Machine-learning estimates, not calculations

Crystal; Space group; Case; Theory; Remark; Result
ceria (CeO2); Fm-3m; B on Ce's site next to C on O's site; ML-HSE06; shallow levels aren't counted; energy of the +7/+5 transition below the conduction band bottom 3.26 eV
C; Fd-3m; Te occupying one C site next to Ge occupying one C site; estimated HSE06; shallow levels aren't counted; transition level below conduction band (+1/0) 2.12 eV